Surrogate-model predictions

## α-SnO in P4/nmm, interstitial Cl next to interstitial K
estimated hybrid DFT (HSE06) results
binding energy (positive if they attract) (between neutral defects): 0.89 eV

## rutile titanium(IV) oxide in P4₂/mnm, Cl(O)-Al(Ti)
estimated hybrid DFT (HSE06) results
remark: shallow levels aren't counted
transition level above valence band (+2/0): 0.53 eV

## fluorite calcium difluoride, Sc(Ca)-Li(Ca)
estimated hybrid DFT (HSE06) results
remark: shallow levels aren't counted
transition level above valence band (-1/-2): 9.03 eV

## cubic scandium sesquioxide, Liᵢ-Vac(Sc)
ML-hybrid DFT (HSE06) results
binding energy (positive if they attract) (between neutral defects): 5.51 eV

## hafnium(IV) silicate in I4₁/amd, Vac(Hf)-Y(Hf)
ML-hybrid DFT (HSE06) results
binding energy (positive if they attract) (Fermi level at the valence band's top): 0.14 eV

## low quartz (silicon(IV) oxide), Oᵢ-Cᵢ
ML-estimated hybrid DFT (HSE06) results
binding energy (positive if they attract) (Fermi level at the conduction band's bottom): -1.66 eV

## rutile tin(IV) oxide, Si(Sn)-C(Sn)
estimated hybrid DFT (HSE06) results
binding energy (positive if they attract) (C_Sn(+1) + Si_Sn(0) → C_Sn–Si_Sn(+1)): 1.03 eV

## 2H-WS2 in P63/mmc, Be on W's site next to N on S's site
surrogate hybrid DFT (HSE06) results
binding energy (positive if they attract) (Be_W(-2) + N_S(-1) → Be_W–N_S(-3)): -1 eV